# Output of a DFT surrogate for real and hypothetical materials

* Lu3Si5/GaSb (001): ML-r²SCAN specific interfacial energy 0.41 J m-2
* NbRh3/BP (110): ML-r²SCAN specific interfacial energy 1.35 J m-2
* Ni2In/Ge (001): ML-r²SCAN specific interfacial energy 0.09 J m-2
* Nb5Sb4 on AlP(110): ML-r²SCAN specific interfacial energy 1.14 J m-2